Estimates, from a fitted model

Columns: ML-estimated melting temperature [kelvins]; ML-estimated Young's modulus E [GPa]; ML-estimated formation enthalpy per atom [eV/at.]
P₂S₆SnTl₂: 817 28.4 -0.42
CeI₆Rb₃: 875 14.1 -1.72
Ce6InRe2 [Immm]: 1150 62 -0.27
Yb5Si3: 1594 83 -0.71
LiReTe₄: 1031 35.3 -0.29
ReO5: 369 23.4 -1.00
B₃Cl₁₇Zr₂: 410 14.3 -1.51
Na₈O₆Pb: 1230 81 -1.52
AgTa: 1789 171 0.16
Br₆Ca₄O: 1039 35.9 -2.54
AsO₃Rb: 932 37.4 -1.78
NbP₄: 1422 188 -0.50
F₆PrRb₃: 1267 34.6 -3.48
Na₃O₄: 778 51 -1.17
AuCd₂: 762 55 -0.15
NaS₄H₁₀C₁₈O₆F₃: 532 17.0 -0.39